Formula & Symmetry & Case & Method & Remark & Result \\
\hline
a-Fe$_{77}$Cr$_{16}$Nb$_7$ & - & - & ML-r²SCAN & a learned potential made the glass & density 7.59 g/cc \\
Ac$_2$F$_2$SSe & P$\bar{3}$m1 & - & ML-r²SCAN & - & hole effective mass 1.21 mₑ \\
C$_{14}$H$_{16}$NiO$_2$Ta$_2$Se$_4$ & P$\bar{1}$ & - & ML-r2SCAN+rVV10 & - & predicted E$_{gap}$ 1.31 eV \\
LaSn2Se2Cl3 & Cmcm & (010) surface & ML-r²SCAN & - & γ$_{surf}$ 0.09 J/m² \\